## amorphous Al2O3–Sc2O3–Y2O3 (52 mol% Al2O3, 27 mol% Sc2O3, 21 mol% Y2O3)
an ML model of a learned potential results
specific mass: 3.7 g/cm3

## Ca (space group Im-3m), dilute Si solute
ML-r²SCAN results
enthalpy of dissolution of the solute from its elemental form: -0.4 eV

## Fe5Na3O12 (space group I4_1/acd, #142)
ML-r²SCAN+U results
heat of formation: -1.4 eV/atom

## interface between Nb6C5 and GaSb (110)
ML-r²SCAN results
interfacial energy per unit area (γ_int): 1.2 J/m2